{"formula": "Ti24S25", "sg": "C2, #5", "xc": "ML-r2SCAN meta-GGA", "shear modulus [GPa]": 89}
{"formula": "Al3PS3", "sg": "Pmn2_1, #31", "xc": "ML-r2SCAN meta-GGA", "shear modulus [GPa]": 29}
{"formula": "VOF3 (vanadium oxytrifluoride)", "sg": "P4_1, #76", "xc": "ML-r2SCAN meta-GGA", "shear modulus [GPa]": 12}
{"formula": "LaTh3Mg3ZnNi8", "sg": "P4/mmm, #123", "xc": "ML-r2SCAN meta-GGA", "shear modulus [GPa]": 30}
{"formula": "NiZn4", "sg": "I4/m, #87", "xc": "ML-r2SCAN+rVV10", "shear modulus [GPa]": 48}
{"formula": "ThHfSnO6", "sg": "Pna2_1, #33", "xc": "ML-r2SCAN meta-GGA", "shear modulus [GPa]": 83}
{"formula": "TaV5Cr6", "sg": "P-3c1, #165", "xc": "ML-r2SCAN meta-GGA", "shear modulus [GPa]": 62}
{"formula": "DyGaO3 (dysprosium orthogallate)", "sg": "Pm-3m, #221", "xc": "ML-r2SCAN meta-GGA", "shear modulus [GPa]": 107}
{"formula": "Ra6Sr3As2Se6", "sg": "P-42m", "xc": "ML-r2SCAN meta-GGA", "shear modulus [GPa]": 18}
{"formula": "Ba2Ca(PO4)2", "sg": "C2/m, #12", "xc": "ML-r2SCAN meta-GGA", "shear modulus [GPa]": 31}
{"formula": "V5RuGa2", "sg": "P-4m2, #115", "xc": "ML-r2SCAN meta-GGA", "shear modulus [GPa]": 91}
{"formula": "Sr3InAlO6", "sg": "R-3c", "xc": "ML-r2SCAN meta-GGA", "shear modulus [GPa]": 68}